{"compound": "amorphous Hf50Pt47Ti3 oxide", "method": "ML-r²SCAN", "remark": "a learned potential made the glass", "static relative permittivity": 16.5}
{"compound": "a-Ti-Al-Hf-O (cation ratio Ti:Al:Hf = 52:29:19)", "method": "ML-r²SCAN", "remark": "a learned potential made the glass", "static relative permittivity": 20.2}
{"compound": "a-Al-Mg-Hf-Nb-O (cation ratio Al:Mg:Hf:Nb = 38:29:27:6)", "method": "ML-r²SCAN", "remark": "a learned potential made the glass", "static relative permittivity": 13.1}
{"compound": "amorphous phosphorus-selenium (16 at.% P and 84 at.% Se)", "method": "ML-r²SCAN", "remark": "a learned potential made the glass", "static relative permittivity": 9.5}